Compound, Symmetry, Method, Remark, Result
Bi4Si3O12(100) [I-43d] covered by Ti(10-11) [P6_3/mmc], -, ML-r²SCAN+rVV10 with HSE06 band edges, this method failed a lab check, E_c − E_F at the interface 2.0 eV
AgCoAlKO4, P1, ML-r²SCAN+U, -, electron effective mass 12 m_e